Estimates, from a fitted model

# ML-estimated atomic volume [Å³]; ML-estimated Debye characteristic temperature [K]; ML-estimated bulk modulus K [GPa]; ML-estimated thermal conductivity [W/(cm K)]; ML-estimated hardness [GPa]
MoCu2O4 is 13.16 270 69 0.0143 3.6
NiCuTa2 is 14.63 294 203 0.230 7.7
Bi2Rb3As3O12 (C2/c, monoclinic) is 16.72 262 41.5 0.0118 2.9
F6K2NaW is 15.39 302 45.9 0.0161 1.7
Au5Ti6Er is 17.63 265 142 0.124 3.8
AgEuH7Sn is 12.75 245 28.5 0.0160 2.3
Li2Ga2SnS6 is 21.8 283 33.0 0.0245 2.6
Ir2S is 15.54 297 224 0.422 6.5
AlSeI3O2 is 30.3 144 13.9 0.0104 1.8
KSbI2H2O9 is 14.36 246 27.9 0.0082 2.2
Li2SiF6 (lithium silicofluoride) is 10.10 468 42.0 0.0392 2.3
Ba3TbIn3O9 is 16.11 341 117 0.0219 6.4
Ce2GeHg5 is 24.1 146 63 0.066 1.9
MnSc2MgY6O15 is 12.69 537 163 0.0310 10
Bi2Cu2Sr2OF2 is 19.48 201 60 0.0198 2.6
GdP3Li is 19.04 364 66 0.0229 5.1
Rh3Sc9O2 is 17.39 299 115 0.0309 6.5
Cs2Mo3WS12 is 26.6 170 18.1 0.0163 1.7
SbPOBr8 is 32.3 117 8.8 0.0055 0.78
Cd3H2STeO8 (Pnma, orthorhombic) is 12.82 273 57 0.0111 2.7
Lu5CoY3 is 28.0 189 49.8 0.0122 2.1
Ag3Se2 is 21.6 161 58 0.00384 0.45
CsNaZnO2 is 17.21 280 52 0.0161 2.7
Ce9Bi16Cl3 is 30.2 164 60 0.0420 1.8
NiBaBAs2H3O10 is 11.20 415 63 0.0177 3.9
WMg2N3 is 11.07 516 161 0.123 14
TiPt7.92Si0.08 is 14.91 266 269 0.288 2.7
NH10PbC3O3Cl3 is 11.89 241 15.9 0.0085 1.0
CuFeRbN2O8 is 13.58 296 36.7 0.0198 2.8
Ag0.96H3Au0.04C2N4 is 11.24 212 16.4 0.0113 1.3
Ca2IBN2 is 20.6 287 52 0.0384 3.4
Ca4SbAsO is 24.2 338 57 0.0166 3.9